# Approximate values from a learned model (not simulated directly)

| formula | symmetry | system | method | remark | result |
|---|---|---|---|---|---|
| β-Al1.5Ga0.5O3/β-Ga2O3 on β-In0.25Ga1.75O3(001) | - | - | an ML model of a dielectric-dependent hybrid + SOC | this method failed a lab check | hole barrier from the first layer into the second -0.26 eV |
| SrCaPb6 | C2/c | - | ML-DFT-r2SCAN | - | plasma frequency 4.53 eV |
| Sn₂GeSi | P4/nmm, No. 129 | - | ML-DFT-PBEsol | - | bulk modulus 57 GPa |
| TaNbP₂As₂ | P4mm, No. 99 | - | ML-DFT-r2SCAN | - | plasma frequency 2.62 eV |
| cobaltous perchlorate | R3̄, No. 148 | - | ML-DFT-r2SCAN | - | static permittivity 5.29 |
| Pd-Ag-Au compound PdAg₆Au₅ | Immm, No. 71 | - | ML-DFT-r2SCAN | - | bulk modulus 130 GPa |
| LiAlH4 | I41/a | - | ML-DFT-r2SCAN | without LO-TO splitting | top optical phonon 1775 cm⁻¹ |
| scandium niobium gallium silicide (Sc₂NbGa₂Si₄) | P1, No. 1 | - | ML-DFT-r2SCAN | - | resistivity at 300 K 32.7 μΩ cm |
| amorphous Y₀.₉Ti₀.₁O₀.₉₄N₀.₄ on top of 1L tungsten disulfide | - | - | ML-r²SCAN with hybrid band edges | a learned potential made the glass; this method failed a lab check | electron barrier 2.51 eV |
| palladium | P6/mmm, No. 191 | Ir as a dilute alloying solute | ML-DFT-r2SCAN | - | heat of solution from its element 0.38 eV |
| Li2AgAlP2 | Cmce | - | ML-DFT-r2SCAN | - | electronic permittivity by r2SCAN 8.5 |
| bismuth molybdenum oxide (Bi₁₀Mo₃O₂₄) | C2, No. 5 | Ge_Bi defect, under the most favorable growth conditions for the defect | ML-r²SCAN with HSE06 band edges | further charges may be stable | formation energy with Fermi level in mid gap 1.32 eV |
| Zr8Ta2Ru5W5 | P-1 | - | ML-DFT-r2SCAN | - | predicted band gap 0.00 eV |
| lanthanum rhodium arsenide (La₄Rh₇As₆) | Im3̄m, No. 229 | - | ML-r²SCAN+rVV10 | - | shear modulus 51 GPa |
| silver gallium iodide (AgGaI₄) | I4̄, No. 82 | - | ML-r²SCAN and r²SCAN+rVV10 | - | static permittivity 6.08 |
| yttrium bismuth molybdenum oxide (Y₁₂Bi₃MoO₂₈) | C2/m, No. 12 | (301̄) surface plane | ML-DFT-r2SCAN | - | ionization potential 5.05 eV |
| interface of Ga₀.₅₆₂₅In₀.₄₃₇₅P with Al₀.₇₅Ga₀.₂₅As₀.₆₈₇₅Sb₀.₃₁₂₅, coherently strained to (001)-oriented GaAs | - | - | ML-HSE06 + SOC | this method failed a lab check | electron barrier from the first layer into the second -0.01 eV |
| melt-quenched amorphous Al₃₉P₁₁Te₂₆S₂₄ (at.%) | - | - | ML-DFT-r2SCAN | a learned potential made the glass | static dielectric constant 11.8 |
| MgCd2ZnSe4 | I-4 | - | ML-DFT-r2SCAN | - | hole mass 0.86 m_e |
| melt-quenched amorphous (GeO₂)₀.₅(MgO)₀.₃₃₇(Ta₂O₅)₀.₁₆₃ | - | - | ML-DFT-HSE06 | a learned potential made the glass | predicted gap with tail states 4.83 eV |
| amorphous Si64Al14Sc13La9 oxide | - | - | ML-DFT-r2SCAN | a learned potential made the glass | predicted gap with tail states 4.37 eV |
| gallium(II) selenide | R3m, No. 160 | N_Se defect | ML-DFT-HSE06 | further charges may be stable | transition level above valence band (0/-1) 0.18 eV |
| ZnAl₃GeN₅ | Cmm2, No. 35 | - | ML-DFT-r2SCAN | - | predicted band gap 3.17 eV |
| Ba₂BeH₂S₂ | I4/mmm, No. 139 | - | ML-DFT-HSE06 | - | energy of formation -1.29 eV per atom |
| NiB₁₂S₁₁O₅₄ | P1, No. 1 | - | ML-DFT-HSE06 | - | predicted band gap 2.16 eV |
| Ca15Y15Ti4Al4Cu2 | P1 | neutral Al vacancy, Al-rich | ML-DFT-r2SCAN | - | defect formation energy 2.00 eV |
| Co-Ir compound Co₃Ir₄ | I4/mmm, No. 139 | (107) surface plane | ML-RPBE | - | adsorption energy of O by RPBE 0.27 eV |
| rhodium(111) coating on silicon carbide (101̄0) (4H type) | - | - | ML-r²SCAN+rVV10 with HSE06 band edges | - | electron barrier 1.89 eV |
| cesium barium bismuth antimonide (Cs₂Ba₂BiSb) | P4mm, No. 99 | - | ML-r²SCAN+rVV10 | - | hole mass 1.31 m_e |
| Hf-Ni compound HfNi | Pm3̄m, No. 221 | (100) surface plane | ML-DFT-r2SCAN | - | work function 4.40 eV |
| BL In₃Se₄ | - | - | ML-r²SCAN+rVV10 | this method failed a lab check | work of separation 0.324 J/m² |
| melt-quenched amorphous (SiO₂)₀.₈₃(SrO)₀.₁₇ | - | - | ML-DFT-HSE06 | a learned potential made the glass | predicted gap with tail states 5.46 eV |